formula	symmetry	case	functional	remark	result
NbTcSi	P2<sub>1</sub>/m	(001) slab	ML-r2SCAN	-	work function 4.24 eV
K3SbS3	P21/c	-	ML-r2SCAN+rVV10	-	shear modulus G 9.6 GPa
Fddd Ag2SO4(001) on R-3m LiCoO2(10-14)	-	-	ML-r2SCAN+rVV10 with HSE06 band edges	-	band offset VBM(Ag<sub>2</sub>SO<sub>4</sub>) − VBM(LiCoO<sub>2</sub>) -0.26 eV
cubic BeSe (110) on rock-salt NdSb (100)	-	-	ML-r2SCAN+rVV10	this method failed a lab check	work of separation 0.35 J m⁻²